Output of a DFT surrogate for real and hypothetical materials (not simulated directly).

Formula	Space group	System	Theory	Remark	Result
SrTiO3/SrZr0.75Ge0.25O3 on KTaO3(001)	-	-	an ML model of a dielectric-dependent hybrid + SOC	this method failed a lab check	electron barrier from the first layer into the second 2.07 eV
monoclinic MgZnTeO$_5$	C2/c	-	ML-DFT-r2SCAN	-	mean electron mass 0.37 m_e
P63/mmc MnSb(10-10) on F-43m GaP(100)	-	-	ML-r2SCAN+rVV10 with HSE06 band edges	this method failed a lab check	electron barrier 1.38 eV
monoclinic Ba$_4$Be$_6$Ge$_3$Si$_7$N$_{20}$	Pm	carriers: electrons	ML-HSE06 with spin-orbit coupling where it matters	-	mean electron mass 0.67 m_e
tetragonal Ag$_2$BeGeS$_4$	I-4	silver antisite on the germanium site	ML-DFT-HSE06	further charges may be stable	transition level above valence band (+1/0) 0.30 eV
tetragonal MgPd$_5$Sb	P4/mmm	Mg_Pd + Pd_Mg antisite pair, charge: 0	ML-DFT-r2SCAN	-	energy to exchange two nearby atoms 1.19 eV
PdSn4 on Ge(001)	-	-	ML-r2SCAN with HSE06 band edges	this method failed a lab check	electron barrier 0.64 eV
trigonal Lu$_3$Zr$_2$N$_4$	P-3m1	-	ML-DFT-r2SCAN	-	shear modulus 98 GPa
tetragonal PdFePt$_4$	P4mm	-	ML-DFT-r2SCAN	-	shear modulus 81 GPa
hexagonal DyCuIn	P-62m	-	ML-DFT-r2SCAN	-	phonon-limited resistivity at 300 K 28.6 μΩ cm
amorphous Mo80Al14Co6 oxide	-	-	ML-r2SCAN with HSE06's shift	a learned potential made the glass; this method failed a lab check	estimated Tauc gap 3.97 eV
cubic Y$_2$GeTe$_4$	Fd-3m	(310) surface plane	ML-r2SCAN+rVV10	-	surface energy 0.48 J/m2
monoclinic NaCdInTe$_3$	Cm	magnesium substitutional on indium	ML-DFT-HSE06	further charges may be stable	transition level above valence band (0/-1) 0.12 eV
tetragonal VRhAl$_2$	P4/mmm	(100) surface plane	ML-DFT-r2SCAN	-	work function 4.00 eV
monoclinic Ca$_2$WMoO$_6$	P2$_1$/c	-	ML-r2SCAN+U	-	energy of formation -2.68 eV/atom
triclinic Sr$_6$Mn$_3$Al$_2$GaO$_{15}$	P-1	-	ML-r2SCAN+U	-	mean electron mass 1.53 m_e
hexagonal Ca$_3$La$_3$SiIr	P6$_3$cm	-	ML-DFT-r2SCAN	-	phonon-limited resistivity at 300 K 160 μΩ cm
orthorhombic CsEuBr$_3$	Pnma	-	ML-r2SCAN+rVV10	-	bulk modulus 18.5 GPa
α-Ga (111) on a cubic PbSe (110) substrate	-	-	ML-r2SCAN+rVV10	this method failed a lab check	work of separation 0.85 J/m²
tetragonal ZrPdGa$_2$	I4mm	(110) surface plane	ML-DFT-r2SCAN	-	adsorption energy of H by r2SCAN -0.41 eV
cubic RbSnLiFeF$_6$	F-43m	-	ML-r2SCAN+U	-	shear modulus 23.5 GPa
triclinic Mg$_4$Zn$_4$TeS$_7$	P1	-	ML-DFT-r2SCAN	without LO-TO splitting	top optical phonon 356 cm-1
orthorhombic Ca$_{18}$Hf$_3$Cd$_4$O$_{14}$	Pmmm	-	ML-r2SCAN+rVV10	-	estimated band gap 0.00 eV
rhombohedral NaAg$_3$Cu$_{12}$O$_8$	R-3m	300 K	ML-r2SCAN+U	-	isotopically pure lattice thermal conductivity 1.30 W/(m K)
orthorhombic Be$_3$N$_2$	Cmc2$_1$	(010) surface plane, from the bulk band edges	ML-DFT-HSE06	-	ionization energy 5.88 eV
interface of SiGe (Ge fraction 0.75) with SiGe (Ge fraction 0.84375), (001) orientation, at the in-plane lattice constant of Ge	-	-	ML-HSE06 + SOC	this method failed a lab check	electron barrier from the first layer into the second 0.09 eV
rhombohedral Fe$_3$Hf$_3$Sb$_2$	R32	-	ML-DFT-r2SCAN	-	shear modulus 63 GPa
Hf (0001)/HfSiO$_4$ (101) (zircon type)	-	-	ML-r2SCAN+rVV10 with HSE06 band edges	-	electron barrier 2.57 eV
cubic ZnS (110) on a zinc-blende BeTe (110) substrate	-	-	ML-r2SCAN+rVV10	this method failed a lab check	work of separation 1.01 J/m²
monoclinic TiTeSe	P2$_1$/m	neutral titanium vacancy, at the Ti-rich extreme	ML-r2SCAN+rVV10	-	defect formation energy 4.27 eV
tetragonal SrTi$_2$Al$_4$	P-4m2	-	ML-DFT-r2SCAN	-	plasma frequency 2.42 eV
triclinic LaVS$_4$	P-1	-	ML-r2SCAN+rVV10	-	hole mass 1.90 m_e